{"formula": "ZnFeV(PO4)2F2", "sg": "C2", "xc": "ML-r²SCAN+U", "estimated band-gap energy [eV]": 1.4}
{"formula": "amorphous Sb0.47S0.3Te0.12Ge0.11", "xc": "ML-r²SCAN with HSE06's shift", "remark": "a learned potential made the glass; this method failed a lab check", "estimated band gap energy by the Tauc method [eV]": 0.5}